crystal; symmetry; system; theory; remark; result
amorphous SiO2/HfO2 with an oxide layer of In, at 3.6×10¹⁴ cations/cm²; -; -; ML-DFT (r2SCAN); "a learned potential made the glass; this method failed a lab check; the HfO2 is largely crystalline"; threshold shift -0.168 V
a-FeGaP (atomic ratio Fe:Ga:P = 79:4:17); -; -; ML-DFT (r2SCAN); "a learned potential made the glass; the modulus is about 15% above a fully relaxed glass's"; Young's modulus 144 GPa
Hf3TiO8; P-1; Al on Ti's site; ML-DD-RSH-CAM; further charges may be stable; transition level above valence band (0/-1) 1.83 eV
melt-quenched amorphous La13.7Ta12.3Al9.1O64.9; -; -; ML-DFT (r2SCAN); a learned potential made the glass; static dielectric constant 18.4
Sc2S3; C2/m; (10-1) surface, from the bulk band edges; ML-r²SCAN+rVV10; -; ionization potential 5.88 eV
VO7N2; I4/mcm; interstitial Na atom, under the most favorable growth conditions for the defect; ML-r²SCAN with HSE06 band edges; further charges may be stable; formation energy with Fermi level in mid gap 0.81 eV
NiSi; Pnma; (011) surface plane; ML-RPBE; -; adsorption energy of CO by RPBE -0.53 eV
BaBiS2Cl; Cmcm; -; ML-DFT (r2SCAN); -; electronic permittivity by r2SCAN 5.91
Ga2Se3; C2/m; (001) surface plane, from the bulk band edges; ML-hybrid DFT (HSE06); -; ionization potential 6.11 eV
ZnV4Mo3Ge4; I-42m; -; ML-r²SCAN+rVV10; -; formation energy -0.28 eV/atom
Au3Pd2Ga4Al4Mg18; P4/m; -; ML-DFT (r2SCAN); -; plasma frequency 4.10 eV
melt-quenched amorphous Si24.1Sc6.8Al6.8O49.9N12.5; -; -; an ML model of a learned potential; -; density 2.74 g/cm³
Sr9DyZrSnN9; Pnma; -; ML-DFT (r2SCAN); -; formation energy -1.03 eV/atom
K0.5Ag0.5TaO3/BiIn0.5Y0.5O3 on LSAT(001); -; -; an ML model of a dielectric-dependent hybrid with spin–orbit coupling; this method failed a lab check; electron barrier from the first layer into the second 1.03 eV
Pd2NiSb6; P-31m; -; ML-DFT (r2SCAN); -; shear modulus 44.6 GPa
ZnB2S4; I-4; -; ML-DFT (r2SCAN); -; estimated band gap 3.05 eV